ML-r2SCAN+rVV10 gives monolayer MoTe2 on NbS2 an unrelaxed work of separation W$_{sep}$ of 0.4 J/m2.
ML-r2SCAN+rVV10 gives Ca$_2$MgO$_3$ (Pmn2$_1$) an estimated band-gap energy of 4.0 eV.
ML-DFT-r2SCAN gives Fe5O6 (P1) a direction-averaged coefficient of linear thermal expansion (CLTE) at room temperature of 10 ppm/K.
ML-DFT-r2SCAN gives CaB$_4$O$_6$F$_2$ (P$\bar{1}$) a bulk modulus B$_0$ of 37 GPa.
ML-DFT-r2SCAN predicts that V3Si on AlN(000-1) has an interfacial energy of 2.5 J/m2.
ML-DFT-r2SCAN predicts that a (40$\bar{1}$)-oriented surface of Ru$_2$Co$_{13}$ (C2/m) has a workfunction of 4.9 eV.
ML-DFT-r2SCAN predicts that Ni$_2$AuZn$_8$ (C2/m) has an intraband plasma frequency of 6.5 eV.
ML-r2SCAN+rVV10 predicts that tetraindium tritelluride (In$_4$Te$_3$) (Pnnm) has an average electron effective mass of 0.17 m0.
ML-DFT-HSE06 predicts that ZrNiGe (F$\bar{4}$3m) has an estimated band-gap energy of 0.8 eV.
ML-r2SCAN+rVV10 with HSE06 band edges gives tetragonal molybdenum disilicide (110)/orthorhombic calcium hydride (100) (remark: this method failed a lab check) an electron barrier height of 1.4 eV.
ML-DFT-r2SCAN gives the (130) surface of Ho3WB7 (Cmcm) an E$_{surf}$ of 2.3 J/m2.
ML-r2SCAN+rVV10 with HSE06 band edges predicts that cubic cadmium sulfide (100) with a tetragonal Ga$_2$AsP (112) [zincblende (110)] overlayer, fit 2 has a VBM of Ga$_2$AsP relative to CdS of 1.1 eV.
ML-r2SCAN+rVV10 gives monolayer GaSe on NiAl(110) an unrelaxed work of separation W$_{sep}$ of 0.3 J/m2.
ML-DFT-HSE06 predicts that a (100)-oriented surface of calcium scandate (CaSc$_2$O$_4$) (P2$_1$/m) (from the bulk band edges) has an ionization potential (IP) of 5.5 eV.
ML-r2SCAN+rVV10 predicts that La$_3$YSb$_2$ (Immm) has an intraband plasma frequency of 2.8 eV.
ML-DFT-r2SCAN gives Ca$_2$NiAu$_2$ (Ibam) an intraband plasma frequency of 3.3 eV.